Estimated by a model fitted to DFT

{"formula": "orthorhombic Sc2Se3(001)/orthorhombic Sc2S3(001) junction", "xc": "ML-r2SCAN+rVV10", "work of separation (WoS) [J m-2]": 1.41}
{"formula": "hexagonal Co(0001)/hexagonal Ta5N6(0001) junction", "xc": "ML-r2SCAN+rVV10", "work of separation (WoS) [J m-2]": 2.97}
{"formula": "tetragonal Hf2Si(211)/fcc Cu(110) junction", "xc": "ML-r2SCAN+rVV10", "work of separation (WoS) [J m-2]": 3.53}
{"formula": "chalcopyrite CuBS2(110)/rhombohedral NaYS2(10-14) junction", "xc": "ML-r2SCAN+rVV10", "work of separation (WoS) [J m-2]": 0.39}
{"formula": "Pbcn CaNb2O6(010) on Pnnm OsP2(010)", "xc": "ML-r2SCAN+rVV10", "work of separation (WoS) [J m-2]": 0.83}
{"formula": "hexagonal Cr2AlC(0001)/cubic Co2MnSi(211) junction", "xc": "ML-r2SCAN+rVV10", "work of separation (WoS) [J m-2]": 4.93}
{"formula": "I4/mmm Mn2Au(001) on P4/mmm NbRu(111)", "xc": "ML-r2SCAN+rVV10", "work of separation (WoS) [J m-2]": 4.06}
{"formula": "fluorite-type PtIn2(111)/cubic ZrC(100) junction", "xc": "ML-r2SCAN+rVV10", "work of separation (WoS) [J m-2]": 1.47}
{"formula": "Ta(110)/Zr-ended CaZrO3(010) (orthorhombic perovskite structure)", "xc": "ML-r2SCAN+rVV10", "remark": "this method failed a lab check: a work of adhesion's change between two substrates", "interfacial cleavage energy [J m-2]": 2.26}
{"formula": "P63/mmc Zr(0001) on I41/amd TaBO4(100)", "xc": "ML-r2SCAN+rVV10", "remark": "this method failed a lab check: work of separation", "work of separation (WoS) [J m-2]": 2.99}
{"formula": "fcc Cu(110)/M'-type GdTaO4(11-1) junction", "xc": "ML-r2SCAN+rVV10", "remark": "this method failed a lab check: work of separation", "work of separation (WoS) [J m-2]": 0.94}
{"formula": "P6/mmm ThIr5(10-10) on P-62m TaN(10-10)", "xc": "ML-r2SCAN+rVV10", "work of separation (WoS) [J m-2]": 4.8}
{"formula": "tetragonal CoGa3(111)/hexagonal LaGa2(0001) junction", "xc": "ML-r2SCAN+rVV10", "work of separation (WoS) [J m-2]": 2.57}
{"formula": "Pbcm PbO(100) on F-43m TaRuSb(110)", "xc": "ML-r2SCAN+rVV10", "work of separation (WoS) [J m-2]": 0.79}
{"formula": "orthorhombic GeSe(001)/monoclinic ZnAs2(100) junction", "xc": "ML-r2SCAN+rVV10", "work of separation (WoS) [J m-2]": 0.43}
{"formula": "orthorhombic perovskite SrNbO3(100)/body-centered cubic Li(110) junction", "xc": "ML-r2SCAN+rVV10", "work of separation (WoS) [J m-2]": 1.04}
{"formula": "orthorhombic LiC(011)/tetragonal Bi2O2Se(101) junction", "xc": "ML-r2SCAN+rVV10", "work of separation (WoS) [J m-2]": 0.65}
{"formula": "cubic YH2(111)/hexagonal YSi2(10-11) junction", "xc": "ML-r2SCAN+rVV10", "work of separation (WoS) [J m-2]": 1.38}
{"formula": "I4/mcm Ta2B(101) on Pnma SrRuO3(100)", "xc": "ML-r2SCAN+rVV10", "work of separation (WoS) [J m-2]": 4.1}
{"formula": "orthorhombic NiSi(111)/cubic RuAl(100) junction", "xc": "ML-r2SCAN+rVV10", "work of separation (WoS) [J m-2]": 6.11}
{"formula": "hexagonal K3Bi(10-10)/cubic BaF2(110) junction", "xc": "ML-r2SCAN+rVV10", "work of separation (WoS) [J m-2]": 0.29}
{"formula": "cubic Ir3Ge7(100)/NaCl-type KH(100) junction", "xc": "ML-r2SCAN+rVV10", "remark": "this method failed a lab check: work of separation", "work of separation (WoS) [J m-2]": 0.97}
{"formula": "orthorhombic Pb2OClF(010)/B1 MgO(100) junction", "xc": "ML-r2SCAN+rVV10", "work of separation (WoS) [J m-2]": 0.27}
{"formula": "MgCu2-type YNi2(100)/SiO2(001) [P41212] junction", "xc": "ML-r2SCAN+rVV10", "remark": "this method failed a lab check: work of separation", "work of separation (WoS) [J m-2]": 4.27}